These calculated values have been blurred a little, so none is exact.

Approximate r²SCAN+rVV10 with HSE06 band edges puts the VBO (bottom layer relative to the top layer) for a vertical LaOBr/HfS2 heterostructure of monolayers (remark: this method failed a lab check: barrier for holes) at about 0.92 eV.
Estimated VBO (bottom layer relative to the top layer) for a vertical MgAl2Se4/HgI2 heterostructure of monolayers (remark: this method failed a lab check: barrier for holes) (approximate r²SCAN+rVV10 with HSE06 band edges): about -1.33 eV.
Turning to a vertical PbBi2Te4/WS2 heterostructure of monolayers (remark: this method failed a lab check: barrier for holes), the approximate r²SCAN+rVV10 with HSE06 band edges VBO (bottom layer relative to the top layer) amounts to about 0.1 eV.
If you need the VBO (bottom layer relative to the top layer) for Mo0.5W0.5Te2 on PtSe2 (remark: this method failed a lab check: barrier for holes), approximate r²SCAN+rVV10 with HSE06 band edges gives about -0.80 eV.
In this work, the VBO (bottom layer relative to the top layer) for a vertical PbO/HfS3 heterostructure of monolayers (remark: this method failed a lab check: barrier for holes) at the approximate r²SCAN+rVV10 with HSE06 band edges level is -0.80 eV.
The approximate r²SCAN+rVV10 with HSE06 band edges prediction for the VBO (bottom layer relative to the top layer) of a vertical HfSeS/InSe heterostructure of monolayers (remark: this method failed a lab check: barrier for holes) is -0.68 eV.
Approximate r²SCAN+rVV10 with HSE06 band edges | a vertical GaGeTe/GeSe heterostructure of monolayers (remark: this method failed a lab check: barrier for holes) | VBO (bottom layer relative to the top layer) | -0.29 eV
With exchange and correlation described by approximate r²SCAN+rVV10 with HSE06 band edges, the VBO (bottom layer relative to the top layer) for a vertical Ca(OH)2/PtTeS heterostructure of monolayers (remark: unreliable, as it has next to no gap; this method failed a lab check: barrier for holes) is about 0.40 eV.
At the approximate r²SCAN+rVV10 with HSE06 band edges level, the VBO (bottom layer relative to the top layer) for SrFI on GaS (remark: this method failed a lab check: barrier for holes) is about 0.44 eV.
Approximate r²SCAN+rVV10 with HSE06 band edges predicts the VBO (bottom layer relative to the top layer) for a vertical MoS2/MoSi2N4 heterostructure of monolayers (remark: this method failed a lab check: barrier for holes) to be about 1.0 eV.
The approximate r²SCAN+rVV10 with HSE06 band edges value of the VBO (bottom layer relative to the top layer) for a vertical Ca(OH)2/PtTeS heterostructure of monolayers (remark: unreliable, as it has next to no gap; this method failed a lab check: barrier for holes) is about -0.29 eV.
Question: For GaSe on PtSeTe (remark: this method failed a lab check: barrier for holes), what is the VBO (bottom layer relative to the top layer) in approximate r²SCAN+rVV10 with HSE06 band edges? Answer: 1.66 eV.
